Surrogate-model predictions

the PtCoO2(0001)/Ru7B3(0001) interface was studied in ML-r2SCAN+rVV10, where its work of separation equals 5.6 J/m^2.
Within ML-r2SCAN+rVV10, the SiGe(110)/Na2O(110) interface is found to have a work of separation of 2 J/m^2.
Within ML-r2SCAN+rVV10, Fm-3m Mg2Sn(111) on F-43m ZnSe(111)B is found to have a work of separation of 1.3 J/m^2.
Cmcm TaB(001) on Fm-3m Au(100) was studied in ML-r2SCAN+rVV10, where its work of separation equals 3.4 J/m^2.